Machine-learning estimates, not calculations

We ran ML-estimated r2SCAN+rVV10 on P6/mmm VB2(10-11) on P6/mmm TaB2(0001) and found that its work of separation is 4.9 J/m².